# Values estimated by a neural network

With ML-r2SCAN+rVV10, we obtain for the KLaTe2(11-20)/Cu2HgSiSe4(110) interface (remark: this method failed a lab check) a work of separation (WoS) of 0.50 J/m².
Calculations on Hf0.66Zr0.34O1.021N0.653 glass with ML-r2SCAN+rVV10 (remark: a learned potential made the glass) yield a Young modulus of 159 GPa.
Calculations on a Pd atom occupying an O lattice site (PdO) in NaW2O9As (space group P212121) (at the defect's most favorable μ limit) with ML-r2SCAN with HSE06 band edges (remark: further charges may be stable) yield a defect formation energy with E_F halfway between the VBM and CBM of 0.88 eV.
Calculations on F on O's site in BaIn2O4 (space group P21/c) (in the growth that favours it most) with ML-r2SCAN with HSE06 band edges (remark: further charges may be stable) yield a defect formation energy with E_F halfway between the VBM and CBM of -0.71 eV.